Surrogate-model predictions (not simulated directly).

In (101) (I4/mmm) on top of MgPSe3 (0001) (R-3) by ML-r2SCAN+rVV10 (remark: this method failed a lab check) → work of separation 0.30 J/m²
HfZrO4 (001) (P-1) [baddeleyite (001)] on top of Si3N4 (10-10) (P31c) by ML-r2SCAN+rVV10 (remark: this method failed a lab check) → work of separation 2.93 J/m²
Ag3Tl2P2NO12 (C2/c), (20-1) face, from the bulk band edges by ML-HSE → ionization potential 7.04 eV
LuHSe (P-6m2) by ML-r²SCAN → electron effective mass 0.31 m_e
arsenene monolayer contacted by NiSi2 (111) by ML-r2SCAN+rVV10 → unrelaxed work of separation 0.73 J/m²
β-Ga1.25Al0.75O3/β-Ga0.75Al1.25O3 heterojunction (substrate: β-Al1.25In0.25Ga0.5O3(010)) by an ML model of a dielectric-dependent hybrid+SOC (remark: this method failed a lab check) → hole barrier from the first layer into the second 0.09 eV
LaIn2 (P6/mmm) by ML-r²SCAN → estimated band gap 0.00 eV
non-crystalline boron indium silicon phosphorus oxide (B0.52In0.22Si0.2P0.06O1.66) by ML-r²SCAN (remark: a learned potential made the glass) → static dielectric constant 6.00
FeNa2S2 (Ibam), Na_Fe defect, in the growth that favours it most by ML-r2SCAN+rVV10 with HSE06 band edges (remark: further charges may be stable) → formation energy with Fermi level in mid gap 0.91 eV
Zr5Hf7Na2N13 (C2/m) by ML-optB86b-vdW → formation energy -1.79 eV/atom
film of Ir (001) on MoN-terminated δ-MoN-structured MoN (11−20) by ML-r2SCAN+rVV10 (remark: this method failed a lab check) → work of separation 4.68 J/m²
CaReSi2 (Cmcm), (010) surface by ML-RPBE → adsorption energy of H by RPBE -0.26 eV